{"formula": "orthorhombic Co₃AuC", "sg": "#63", "xc": "ML-DFT (r2SCAN)", "resistivity times mean free path along worst axis [×10⁻¹⁶ Ω m²]": 27.8}
{"formula": "rhombohedral AlCl₃", "sg": "#167", "xc": "ML-DFT (r2SCAN)", "strongest infrared line [cm-1]": 344}